Neural-network predictions for real and hypothetical materials (not simulated directly):

formula & symmetry & functional & result \\
\hline
LiNiGaO3 & Cmc21 & ML-hybrid DFT (HSE06) & V/N 10.12 A^3/atom \\
FrAs$_{2}$S$_{4}$ & P$\bar{4}$m2 & ML-DFT (r2SCAN) & integrated molar absorption coefficient of the strongest IR band 567 km/mol \\